According to ML-r2SCAN+rVV10 with HSE06 band edges, the MgCu2 (110) (Fd-3m)/AlF3 (11-20) (R-3c) contact (remark: this method failed a lab check) has a barrier height Φ_Bn of 2.64 eV. At the ML-r2SCAN+rVV10 with HSE06 band edges level, the Ir3Si (101) (I4/mcm)/HfSe3 (001) (P2_1/m) contact (remark: this method failed a lab check) shows a barrier height Φ_Bn of 0.09 eV. At the ML-r2SCAN+rVV10 with HSE06 band edges level, Pm-3m RuAl(111) on R-3c InF3(10-11) (remark: this method failed a lab check) shows a barrier height Φ_Bn of 0.73 eV. According to ML-r2SCAN+rVV10 with HSE06 band edges, Fm-3m TbAs(100) on I-43d Th3As4(100) (remark: this method failed a lab check; 4f levels left out) has a barrier height Φ_Bn of 0.16 eV.